a-Sr0.57Si0.36Al0.07O1.395; an ML model of a learned potential; density: 3.8 g/cm³
Ni5InAs [P4/mmm], (112) surface; ML-r²SCAN; adsorption energy of NH3 by r2SCAN: -1.0 eV
Al2Te2Se [C222_1]; ML-r²SCAN+rVV10; formation energy: -0.7 eV per atom
amorphous Ta87Hf10Si3 oxide; ML-r²SCAN+rVV10 (remark: a learned potential made the glass); Young's modulus: 94 GPa
amorphous Ge58Cu42 oxynitride with 55% N; ML-r²SCAN+rVV10 (remark: a learned potential made the glass); formation energy: -0.7 eV/atom
Mg2HfIn4 [Cmmm]; ML-r²SCAN; bulk modulus: 58 GPa
TbFe8Al4 [I4/mmm], neutral vacant Al site, Al-rich limit; ML-r²SCAN; formation energy: 2.6 eV
Pd3K2S2 [R-3m]; ML-r²SCAN; plasma frequency: 2.5 eV
Sr3Ga2As4 [C2/c], (101) surface; ML-RPBE; adsorption energy of O by RPBE: 0.1 eV
Rb2SrTa2O7 [I4/mmm]; ML-r²SCAN; electron effective mass: 0.5 electron masses
Sr2Mn3O8 [C2/m], (131) face; an ML model of the study of adsorption in HSE06+D4 (starting from r²SCAN+rVV10's structures); adsorption energy of S by HSE06+D4: -0.1 eV
C13H16N4O3 [P-1]; ML-HSE; estimated band gap: 3.5 eV
amorphous W62Si38; ML-r²SCAN (remark: a learned potential made the glass; the modulus is about 15% above a fully relaxed glass's); Young's modulus: 228 GPa
GeSi3 [P-4m2], In on Ge's site; ML-r²SCAN with HSE06 band edges (remark: further charges may be stable); transition level above valence band (0/-1): 0.0 eV
LaScO3/PbSnO3, (001) orientation, at the in-plane lattice constant of La0.5Bi0.5In0.5Y0.5O3; an ML model of a dielectric-dependent hybrid+SOC (remark: this method failed a lab check); hole barrier from the first layer into the second: -0.5 eV
Li2RuTeO6 [Pnn2], (010) surface, from the bulk band edges; ML-HSE; ionization energy: 7.0 eV
Ba4Pd7Ge6 [Im-3m], neutral vacant Ba site, Ba-rich limit; ML-r²SCAN; formation energy: 2.1 eV
bilayer Bi2Te3; ML-r²SCAN+rVV10 (remark: this method failed a lab check); work of separation: 0.30 J/m²
Y6BiS5 [C2/m]; ML-r²SCAN; shear modulus: 48 GPa
Sr3As7H36BrN21Cl5 [Pc]; ML-r²SCAN+rVV10; electron effective mass: 1.0 electron masses
Ba3Sn3Bi2Te2 [Cm], carriers: electrons; ML-HSE06 without spin-orbit coupling, over all directions; electron effective mass: 0.28 electron masses
ScAuZn [Cmcm]; ML-r²SCAN; shear modulus: 44 GPa
CdS(111)A (F-43m) with an InF3(11-20) (R-3c) overlayer, coincidence cell 2; ML-r²SCAN+rVV10 (remark: this method failed a lab check); work of separation: 1.1 J/m²
Rb2Se(111) (Fm-3m) with a V2O5(001) (P2_1/m) overlayer; ML-r²SCAN+rVV10 (remark: this method failed a lab check); work of separation: 0.7 J/m²
TeSe2 [R-3m], substitutional I impurity at the Te site; ML-DD-RSH-CAM (remark: further charges may be stable); transition level above valence band (+1/0): 0.4 eV
amorphous Ni69Nb18Ge7Te6 oxide; ML-r²SCAN with HSE06's shift (remark: a learned potential made the glass; this method failed a lab check); estimated Tauc gap: 4.0 eV
a-In0.29Si0.2Te0.51; ML-r²SCAN with HSE06's shift (remark: a learned potential made the glass; this method failed a lab check); estimated Tauc gap: 0.8 eV
amorphous Ta64Si20C16 oxide; ML-r²SCAN (remark: a learned potential made the glass); static dielectric constant: 12
HfPt3/AlSb(110) metal-semiconductor junction; ML-r²SCAN with HSE06 band edges (remark: this method failed a lab check); electron barrier: 1.0 eV
amorphous Si88Au12 oxynitride with 20% N; ML-r²SCAN+rVV10 (remark: a learned potential made the glass); Young's modulus: 90 GPa
a-SiO2/a-HfO2 interface with Sc–Ta oxide interlayer (cation ratio 75:25); ML-r²SCAN (remark: a learned potential made the glass; this method failed a lab check; the HfO2 is largely crystalline); threshold shift: -0.10 V
Fm-3m Pt(110) on Fm-3m InTe(110); ML-r²SCAN+rVV10 (remark: this method failed a lab check); work of separation: 2.8 J/m²